Estimates, from a fitted model

# ML-estimated refraction index
KNaTeO4: 1.61
CuNiC2O6: 1.88
germanium dihydride: 2.12
scandium(III) hydride: 2.74
KTbO2 (C2/c): 1.83
Ni5Ge4Cl2O12 (P-1): 1.89
KPPbO4: 1.81
Al2SiH0.07O4.09F1.93: 1.60
TaAg3S4: 2.26
Ca0.0775Mg0.2325Sr0.38Ba0.31F2: 1.46
CaBiO2(NO3): 1.91
GaCoO3: 2.32
Na0.98Fe0.23Co0.77O2: 2.32
MgHfBr6 (Fm-3m): 1.95
Li3MgC2O6F: 1.54
CoSnH10Cl6O4: 1.67
SeCl6: 1.97
CsIn(SiO3)2: 1.68
KAg(BaN)2: 2.63
K2LaH4ClO4: 1.60
K2Na3Bi6As5O22: 1.97
Na2H5C6SFO5 (P21/c): 1.64
Ca3Sr2Si2N6 (C2/c): 2.20
CsNa4LiPt2Cl14: 1.75